These calculated values have been blurred a little, so none is exact.

Question: For Tc in W at 400 K, what is the grain boundary segregation free energy in approximate DFT (r2SCAN)? Answer: about -0.71 eV.
The value we adopt for the approximate r2SCAN+rVV10 with HSE06 band edges hole barrier from MoS₂ into ZrNCl of ZrNCl on MoS2 (remark: this method failed a lab check: barrier for holes) is 0.84 eV.
The table lists the approximate hybrid DFT (HSE06) binding energy Eb for neutral defects (isolated defects minus complex) for a pair made of Te substituting for P and an interstitial H atom in zinc blende GaP as about 2.0 eV.
The approximate r2SCAN with HSE06 band edges result for the n-SBH of 3C-SiC (110) covered by Ta₂Si (remark: this method failed its lab check) is about 0.63 eV.
Estimated metastable (2+/+) CTL above the VBM for a pair made of In substituting for Zn and an interstitial H atom in zinc blende ZnSe (approximate DFT (r2SCAN)): 1.15 eV.
For reference, the approximate hybrid DFT (HSE06) metastable donor ionization energy (+/0) for a pair made of an interstitial H atom and an interstitial O atom in beta-Si₃N₄ (P6₃/m, hexagonal) is about 4.79 eV.
The value we adopt for the approximate hybrid DFT (HSE06) binding energy Eb for neutral defects (isolated defects minus complex) of Ag on Cd's site next to P on Te's site in zinc-blende CdTe (F-43m) (remark: the host may rearrange around Ag_Cd–P_Te(0)) is about 0.57 eV.
The short answer is that the approximate hybrid DFT (HSE06) barrier to long-range migration in three dimensions for vacancy-mediated C diffusion on the O sublattice in SrTiO₃ (I4/mcm, tetragonal, tetragonal, neutral) is about 1.83 eV.
The short answer is that the approximate r2SCAN+rVV10 Wad (unrelaxed) for 1L TiS₃/As (0001) is about 0.31 J m⁻².
The value we adopt for the approximate r2SCAN+rVV10 work of separation W_sep of Rh (001)/MgWO₄ (010) (remark: this method failed a lab check: a work of adhesion's change between two substrates) is 0.75 J m⁻².
The table lists the approximate DFT (r2SCAN) upper bound to the energy barrier for migration in three dimensions for Coᵢ diffusion in YOF (R3̄m, rhombohedral, rhombohedral, +1 charge state, unpaired electrons: 2) (remark: In r2SCAN the search met a form with two or more host atoms on other elements' sites, 1.6 eV under the path's top) as 2.57 eV.
For a pair made of C substituting for O and an interstitial F atom in quartz (SiO₂) (P3₂21, trigonal) (remark: C_O–F_i can rearrange into a lower defect; F_i can rearrange into a lower defect), we find the approximate hybrid DFT (HSE06) binding energy Eb for neutral defects (isolated defects minus complex) to be about 4.2 eV.
Here the binding energy Eb for EF = Ev + Eg/2 (isolated defects minus complex) for a pair made of an interstitial F atom and an interstitial H atom in InGaZnO₄ (P2/m, monoclinic, ordered alloy structure) (remark: F_i can rearrange into a lower defect) is given by approximate hybrid DFT (HSE06) as 0.4 eV.
In the case of a pair made of Mg substituting for Si and O substituting for N in β-Si₃N₄ (P6₃/m, hexagonal), the lowest energy found at a separation of 3.91 Å relative to the nearest-neighbor pair (charge state -1) from approximate DFT (r2SCAN) is 1.85 eV.
Going by approximate hybrid DFT (HSE06), the binding energy Eb for neutral defects (isolated defects minus complex) for a pair made of Sn substituting for Ga and an O self-interstitial in InGaZnO₄ (P2/m, monoclinic, ordered alloy structure) should be about 0.3 eV.
Q: What is the approximate r2SCAN+rVV10 work of separation W_sep for Ir (001)/brookite-type TiO₂ (001) (remark: this method failed a lab check: a work of adhesion's change between two substrates)? A: about 1.77 J m⁻².
